Estimates, from a fitted model

Columns: ML-estimated Young's modulus [GPa]; ML-estimated formation enthalpy [eV/atom]
Er₃Mg₀.₄₈₅Ba₀.₀₁₅SiS₇ (No. 173) | 90 -1.88
Al1 C1 Nb1 Ti3 | 258 -0.64
Cr3 Sn1 | 172 0.03
Nb₀.₉₇Ta₀.₀₃N₀.₈₇ | 416 -1.15
C1 Mo1 | 546 -0.19
H1 Mg1 O4 V1 | 119 -2.36
Gd3TaO7 | 195 -3.66
Er2 O7 Zr2 | 234 -3.84
C1 Cu1 Zr2 | 157 -0.60
Li₂O₀.₉₆Se₀.₀₄ | 146 -2.06
Ti0.1Mo0.9C | 505 -0.26
Dy1 In6 Ni6 | 140 -0.32
Zr0.9HfTi0.1WC3 | 444 -0.77
Cd₃SnO₀.₀₇₆N₀.₆₈₄ | 48.3 0.12
Cu₂Ga₀.₁₂Ge₀.₈₈Se₃ | 56 -0.32
Gd₀.₀₂SnZr₃.₂₈ | 116 -0.47
Hf2 N2 Si3 Zr3 | 285 -1.31
TiN0.9408O0.0392 | 458 -1.80
Cu1 O1 S1 Sc1 | 122 -2.17
B1 Ga1 S3 | 59 -0.74
SClTaTiVC5 | 126 -0.56
Te4SiGe3 | 43.9 -0.20
Nb₀.₈₆Ta₀.₁₄C₀.₈₇ | 430 -0.71
Ag₂Se₀.₉S₀.₁ | 32.5 -0.12
Br1 Cu1 N4 O4 | 19.0 -0.03
VSi2SbO8 | 125 -2.52
Hf1 Ru1 Sb1 | 152 -0.67
Ni₄Sb₅.₈Sn₆.₂ | 111 -0.23
B6 Sc1 | 211 -0.41
Hf₀.₃Ti₀.₇ | 118 -0.03
Ti2CS0.25O0.75 | 340 -1.79
La₀.₉₅Ti₀.₀₅ | 35.2 -0.02